The following values are all machine-learning estimates of the named functional's results, rather than calculations or measurements. Some random noise has been added.

With surrogate r2SCAN meta-GGA, the impurity-modified work of separation for V(110) in contact with Hf-terminated orthorhombic perovskite-structured SrHfO₃(101) across an interface containing an amount of chlorine equivalent to 0.71 ML (remark: not checked against measurements) is about 0.1 J/m2.
Surrogate HSE06 hybrid DFT | a Li interstitial defect adjacent to F at the Ge position in zinc-blende SiGe (an ordered alloy) | binding energy (positive if they attract) (between neutral defects) | 1.51 eV
In surrogate r2SCAN meta-GGA, the work of separation associated with the Al₃Sc(111)/SiC(112̄0) (4H type) interface after the addition of carbon at a dose of 1.2e15 cm^-2 (remark: not checked against measurements) is about 2.15 J/m2.
Surrogate r2SCAN meta-GGA predicts the interface segregation energy (referenced to the dopant inside the semiconductor, negative if the best interface site attracts it) for oxygen at an interstitial site at the interface between Zr₀.₆Tm₀.₄O₁.₅₄N₀.₁₇ and Si(001) (remark: an idealized interface; a learned potential made the glass) to be -1.37 eV.
Estimated dopant segregation energy for a single titanium interstitial at the CaGe/Ge(110) interface (remark: an idealized interface) (surrogate r2SCAN meta-GGA): -0.7 eV.
Within the surrogate HSE06 hybrid DFT approximation, the pair binding energy (neutral defects, positive if bound) for the H–C complex (H_i–C_Al) in rhombohedral LAO takes the value 3.1 eV.
The surrogate HSE06 hybrid DFT result for the E<sub>b</sub> for neutral defects (> 0 is attractive) of the complex formed by a missing oxygen atom and ruthenium incorporated on the silicon sublattice in sinoite (Si<sub>2</sub>N<sub>2</sub>O) is 3.79 eV.
Density functional theory with surrogate HSE06 hybrid DFT puts the pairing energy (energy released on pairing) for neutral pair from neutral constituents for the Pt-Se pair (Pt$_{\mathrm{Ge}}$–Se$_{\mathrm{Ge}}$) in Ge at 1.6 eV.
Question: For the complex formed when cobalt at an interstitial site joins the InV complex in germanium, what is the incremental binding energy (separate cluster and interstitial minus the combined complex, all neutral) in surrogate HSE06 hybrid DFT? Answer: about 2.7 eV.
At the surrogate HSE06 hybrid DFT level, the binding energy (positive if they attract) (between neutral defects) for a manganese–nickel defect pair (Mn_i–Ni_Ge) in germanium (Ge) is 1.97 eV.
The entry for an extra manganese atom between lattice sites at the interface of Si(001) with an overlayer of Mo₃Ge (remark: an idealized interface) records the surrogate r2SCAN meta-GGA interface segregation energy (lowest-energy interface site minus semiconductor bulk site) as -2.6 eV.
Estimated relaxed work of separation (cost per unit area of detaching the film, with the impurity on the more favourable face) for the Ir(001)/bixbyite-structured Y₂O₃(110) boundary decorated with a sheet density of 1.1e15 boron atoms per cm² (remark: this method failed a lab check: a work of adhesion's change between two substrates) (surrogate r²SCAN+rVV10): 2.0 J/m2.
